# ML estimates (not simulated directly)

According to ML-r2SCAN+rVV10 with HSE06 band edges, O vacancy in Be4OS3 (P-43m) (in the growth that favours it most) (remark: further charges may be stable) has a defect formation energy ΔH<sub>D</sub>,q (q = +2, E<sub>F</sub> = E<sub>V</sub>) of -2.19 eV. At the ML-DFT (r2SCAN) level, Ti4Nb12Cu4Mo3Ir (Pmmm) shows an RMS Fermi velocity of 2.70 ×10⁵ m/s.